ML-DFT (r2SCAN) predicts that an YZn/O-terminated diamond(110) Schottky junction has an interfacial energy of -4.10 J/m2.

ML-DFT (r2SCAN) gives a Zr$_{5}$Si$_{3}$/BAs(001) Schottky junction an interfacial energy of 0.61 J/m2.

ML-DFT (r2SCAN) predicts that a HfRh/AlP(110) Schottky junction has an interfacial energy of 0.46 J/m2.

ML-DFT (r2SCAN) predicts that a MgGa$_{2}$/3C-SiC(001) Schottky junction has an interfacial energy of 1.71 J/m2.

ML-DFT (r2SCAN) gives a RhPb/AlGaAs$_{2}$(001) Schottky junction an interfacial energy of 0.61 J/m2.

ML-DFT (r2SCAN) predicts that an AuIn$_{2}$/α-Ga$_{2}$O$_{3}$(0001) Schottky junction has an interfacial energy of 1.15 J/m2.

ML-DFT (r2SCAN) predicts that Ni2Si on F-terminated diamond(001) has an interfacial energy of -2.22 J/m2.

ML-DFT (r2SCAN) gives ScNi2 on CdTe(110) an interfacial energy of 0.43 J/m2.

ML-DFT (r2SCAN) gives a Hf$_{5}$Si$_{3}$/Si(001) Schottky junction, with C segregated at the interface an interfacial energy of 0.94 J/m2.

ML-DFT (r2SCAN) predicts that a SrVO$_{3}$/3C-SiC(001) Schottky junction has an interfacial energy of -1.21 J/m2.

ML-DFT (r2SCAN) gives a TiGa$_{3}$/H-terminated diamond(111) Schottky junction an interfacial energy of 0.33 J/m2.

ML-DFT (r2SCAN) gives a LuB$_{2}$/AlP(001) Schottky junction an interfacial energy of 1.02 J/m2.

ML-DFT (r2SCAN) predicts that WB on α-Ga2O3(0001) has an interfacial energy of 1.63 J/m2.

ML-DFT (r2SCAN) gives a Re$_{2}$P/AlGaSb$_{2}$(001) Schottky junction an interfacial energy of 1.30 J/m2.

ML-DFT (r2SCAN) predicts that ErSi on H-terminated diamond(001) has an interfacial energy of 1.54 J/m2.

ML-DFT (r2SCAN) predicts that a Ca$_{2}$In/Si(001) Schottky junction, with Be segregated at the interface has an interfacial energy of 0.12 J/m2.

ML-DFT (r2SCAN) predicts that a HfN/InGaP$_{2}$(110) Schottky junction has an interfacial energy of 1.26 J/m2.

ML-DFT (r2SCAN) predicts that an Yb/4H-SiC(0001) Schottky junction has an interfacial energy of 1.08 J/m2.

ML-DFT (r2SCAN) gives a RhO$_{2}$/SiGe(110) Schottky junction an interfacial energy of -5.58 J/m2.

ML-DFT (r2SCAN) predicts that LaSn3 on InP(001) has an interfacial energy of -0.02 J/m2.

ML-DFT (r2SCAN) gives an YB$_{12}$/GaN(0001) Schottky junction an interfacial energy of 0.62 J/m2.

ML-DFT (r2SCAN) predicts that TaCr2 on InAlAs2(001) has an interfacial energy of 1.00 J/m2.

ML-DFT (r2SCAN) gives a Na/diamond(001) Schottky junction an interfacial energy of 4.47 J/m2.

ML-DFT (r2SCAN) predicts that a ScAs/3C-SiC(001) Schottky junction has an interfacial energy of 2.31 J/m2.